Estimates, from a fitted model

Ga0.2In0.8P has an ML-estimated band gap of 1.7 electron-volts.
So the ML-estimated bandgap of Rb2ReBr6 is 2.28 eV.
In addition, the ML-estimated band gap E_g of Cs2SnBr1.22Cl4.78 (Fm-3m) is 3.83 eV.
Figure 3. Structure of CsSm0.95Gd0.05GeSe4, whose ML-estimated fundamental band gap is 2.7 eV.
The ML-estimated energy gap of Sb4InSe3 is roughly 0.99 eV.
Example 2.3. tetragonal AgHg2GaTe4 [I-42m] has an ML-estimated energy gap of 0.31 eV.
Figure 3. Structure of AlBi3TeO9, whose ML-estimated band gap energy is 2.95 eV.
fwiw the ML-estimated band gap of CaCe2HgS5 is 2.47 eV
Input parameters for TmTa2NO5: ML-estimated band gap E_g = 3.1 electron-volts
RT ML-estimated bandgap of NdBrO4: 5.02 eV
Working with orthorhombic RbSr2SbSe5 (Cmc21)? Remember its ML-estimated fundamental gap is 1.78 eV.
Assume the ML-estimated energy gap of NaYb(AsS3)2 is 0.72 electron-volts.
The ML-estimated band gap of Li1.6Na0.4CO3 is close to 6.9 eV.
Inset: RbCd4Sc5Se12; ML-estimated band gap = 0.82 eV.
HgBF4 datasheet
ML-estimated band gap (typ.): 5.18 eV